Estimated by a model fitted to DFT

* Fm-3m PtIn2(111) on I-42d MgGeP2(100): estimated r²SCAN+rVV10 (remark: this method failed a lab check: work of separation) work of separation 1.23 J/m²
* orthorhombic LaGaO₃(100) with a hexagonal GaN(112̄0) overlayer: estimated r²SCAN+rVV10 work of separation 1.6 J/m²
* cubic Fe₄N(110) with a cubic LaMg₂(110) overlayer: estimated r²SCAN+rVV10 work of separation 2.5 J/m²
* tetragonal ZrSiSe(001) with a cubic HfN(100) overlayer: estimated r²SCAN+rVV10 work of separation 1.32 J/m²
* orthorhombic ScAlN₂(110) [wurtzite (10-10)] with a hexagonal LiPd(101̄0) overlayer: estimated r²SCAN+rVV10 (remark: this method failed a lab check: work of separation) work of separation 2.29 J/m²
* cubic BAs(110) with an orthorhombic Rh₂S₃(010) overlayer: estimated r²SCAN+rVV10 work of separation 1.88 J/m²
* Ti(0001)/Hf-ended SrHfO₃(010) (orthorhombic perovskite type) interface: estimated r²SCAN+rVV10 (remark: this method failed a lab check: a work of adhesion's change between two substrates) work of separation 2.35 J/m²
* rhombohedral Sr₂NBr(0001) with a marcasite-type NiSb₂(010) overlayer: estimated r²SCAN+rVV10 (remark: this method failed a lab check: work of separation) work of separation 0.44 J/m²
* hexagonal Nb₂GaC(0001) with a C49 HfGe₂(010) overlayer: estimated r²SCAN+rVV10 work of separation 4.5 J/m²
* Y(0001)/Mo₂N(001) (anti-anatase type) interface: estimated r²SCAN+rVV10 (remark: this method has passed no lab check, and failed one on pairs that react) work of separation 3.21 J/m²
* Fm-3m DyH2(110) on P42/mnm GeO2(110): estimated r²SCAN+rVV10 (remark: this method failed a lab check: work of separation) work of separation 2 J/m²
* P21/m HfTe3(001) on Pna21 BiInO3(110): estimated r²SCAN+rVV10 (remark: this method failed a lab check: work of separation) work of separation 0.32 J/m²